A fitted model's guesses for materials that may not exist (not calculations).

ML-r2SCAN+rVV10 predicts that a TaN (110) contact to 1L-SnS2 has a unrelaxed work of separation of 6.62 J/m².
ML-r2SCAN+rVV10 gives a Sn (100) contact to 1L-BiOBr a unrelaxed work of separation of 0.28 J/m².
ML-r2SCAN+rVV10 predicts that monolayer MoSSe (Se side down) on Cd(10-10) has a unrelaxed work of separation of 0.43 J/m².
ML-r2SCAN+rVV10 gives monolayer BiOI on W(100) a unrelaxed work of separation of 1.19 J/m².